Machine-learning estimates, not calculations

When Cs(110) (Im-3m)/TaB2(0001) (P6/mmm) is calculated with ML-predicted r2SCAN+rVV10, the work of separation (WoS) is 1.31 J/m². We ran ML-predicted r2SCAN+rVV10 on Pt(111) (Fm-3m)/LaNbO4(110) (C2/c) (remark: this method failed a lab check: work of separation) and found that its work of separation (WoS) is 1.05 J/m². We ran ML-predicted r2SCAN+rVV10 on Fm-3m LaH2(111) on P63/mmc NiSb(10-10) and found that its work of separation (WoS) is 1.47 J/m². We ran ML-predicted r2SCAN+rVV10 on Co2Si(101) (Pnma)/SmRh(110) (Pm-3m) and found that its work of separation (WoS) is 3.51 J/m². When Re(0001) on B-ended VB2(0001) (aluminium diboride structure) is calculated with ML-predicted r2SCAN+rVV10 (remark: this method has passed no lab check, and failed one on pairs that react), the interfacial cleavage energy is 4.88 J/m². We ran ML-predicted r2SCAN+rVV10 on InP(110) (F-43m)/MgF2(101) (P42/mnm) and found that its work of separation (WoS) is 0.36 J/m². We ran ML-predicted r2SCAN+rVV10 on ZrSe3(101) (P21/m)/LaCuO2(01-12) (R-3m) and found that its work of separation (WoS) is 0.56 J/m². When Ti6Ge5(011) (Ibam)/TaNi2(110) (I4/mmm) is calculated with ML-predicted r2SCAN+rVV10, the work of separation (WoS) is 3.59 J/m². When Sn(101) (I41/amd)/Nd2O3(0001) (P-3m1) is calculated with ML-predicted r2SCAN+rVV10 (remark: this method failed a lab check: work of separation), the work of separation (WoS) is 0.59 J/m². When P6/mmm FeSn(20-21) on R-3 MgTiO3(01-12) is calculated with ML-predicted r2SCAN+rVV10 (remark: this method failed a lab check: work of separation), the work of separation (WoS) is 1.09 J/m². When Cu15Si4(110) (I-43d)/MgCu2(110) (Fd-3m) is calculated with ML-predicted r2SCAN+rVV10, the work of separation (WoS) is 3.34 J/m². When Na2S5(110) (Pnma)/GaAs(100) (F-43m) is calculated with ML-predicted r2SCAN+rVV10, the work of separation (WoS) is 0.66 J/m². We ran ML-predicted r2SCAN+rVV10 on Im-3m Li(111) on P42/nmc ZrO2(001) (remark: this method failed a lab check: work of separation) and found that its work of separation (WoS) is 1.38 J/m². We ran ML-predicted r2SCAN+rVV10 on BaBr2(101) (Pnma)/AlN(10-10) (P63mc) and found that its work of separation (WoS) is 0.94 J/m². When R-3m Bi(0001) on Pm-3m TbZn(111) is calculated with ML-predicted r2SCAN+rVV10, the work of separation (WoS) is 1.96 J/m². When NbPd3(112) (I4/mmm)/FeNi3(111) (Pm-3m) is calculated with ML-predicted r2SCAN+rVV10, the work of separation (WoS) is 4.12 J/m². When CdBr2(0001) (P63mc)/Rb2PbCl6(111) (Fm-3m) is calculated with ML-predicted r2SCAN+rVV10, the work of separation (WoS) is 0.19 J/m². When Ti2C(100) (Fd-3m)/SrS2(112) (I4/mcm) is calculated with ML-predicted r2SCAN+rVV10 (remark: this method failed a lab check: work of separation), the work of separation (WoS) is 2.74 J/m². We ran ML-predicted r2SCAN+rVV10 on Rh2P(100) (Fm-3m)/MgAg(100) (Pm-3m) and found that its work of separation (WoS) is 3.51 J/m². We ran ML-predicted r2SCAN+rVV10 on Re(0001) on TiSi(110) (FeB structure) (remark: this method has passed no lab check, and failed one on pairs that react) and found that its interfacial cleavage energy is 3.81 J/m². When Fm-3m TaC(100) on F-43m BeTe(110) is calculated with ML-predicted r2SCAN+rVV10 (remark: this method failed a lab check: work of separation), the work of separation (WoS) is 0.56 J/m². We ran ML-predicted r2SCAN+rVV10 on Pt2B(10-10) (P63/mmc)/TiRu(100) (Pm-3m) and found that its work of separation (WoS) is 4.97 J/m². When Sm(0001) (P63/mmc)/Ga2S3(010) (Cc) is calculated with ML-predicted r2SCAN+rVV10 (remark: this method failed a lab check: work of separation), the work of separation (WoS) is 2.37 J/m². When LaBO3(100) (Pnma)/AlF3(10-11) (R-3c) is calculated with ML-predicted r2SCAN+rVV10, the work of separation (WoS) is 1.8 J/m².